Estimated by a model fitted to DFT

Ni₂In₃(011̄1) on DyH₂(110) | ML-predicted r²SCAN+rVV10 | work of separation (WoS): 1.5 J m-2
RuAl(110) on OsO2(110) (rutile structure) | ML-predicted r²SCAN+rVV10 (remark: this method has passed no lab check, and failed one on pairs that react) | interfacial cleavage energy: 2.8 J m-2
Ta(110)/4H-structured SiC(101̄0) interface | ML-predicted r²SCAN+rVV10 (remark: this method failed its lab check) | interfacial cleavage energy: 3.9 J m-2
F-43m SiC(111)A on P63/m Ba4Ta2O9(0001) | ML-predicted r²SCAN+rVV10 | work of separation (WoS): 0.8 J m-2
Fm-3m Pb(100) on P6422 TaSi2(0001) | ML-predicted r²SCAN+rVV10 | work of separation (WoS): 1.6 J m-2
I4/mmm ZrH2(101) on Pm-3m NdCd(110) | ML-predicted r²SCAN+rVV10 | work of separation (WoS): 1.8 J m-2
SrGa₄(112) on Ti₃B₄(001) | ML-predicted r²SCAN+rVV10 | work of separation (WoS): 2.6 J m-2
P63/mcm Zr5Al3C(10-11) on R-3m Sr2NI(10-14) | ML-predicted r²SCAN+rVV10 (remark: this method failed a lab check: work of separation) | work of separation (WoS): 1.6 J m-2
Pm-3n V3Ge(110) on P4/mmm FePt(101) | ML-predicted r²SCAN+rVV10 | work of separation (WoS): 4.4 J m-2
HoMg(100) on MgIn₂S₄(100) | ML-predicted r²SCAN+rVV10 (remark: this method failed a lab check: work of separation) | work of separation (WoS): 3.4 J m-2
KF(100) on BaI₂(001) | ML-predicted r²SCAN+rVV10 | work of separation (WoS): 0.3 J m-2
NbSb₂(001) on YGa₂(0001) | ML-predicted r²SCAN+rVV10 | work of separation (WoS): 2.4 J m-2